Calculated results with some random noise added

The 1NN complex of one Cu atom in an interstitial position with the Si-on-Hf substitution in monoclinic HfO2 (space group P21/c) was studied in approximate HSE06, where its binding energy of the +1 complex equals 1.11 eV.